Estimates, from a fitted model

In addition, the ML-estimated Poissons ratio of Sm<sub>2</sub>S<sub>2</sub>O<sub>7</sub> is 0.33.
Under ambient conditions, Ti<sub>0.63</sub>Sn<sub>0.37</sub>O<sub>2</sub> has an ML-estimated Poisson's ratio ν of 0.27.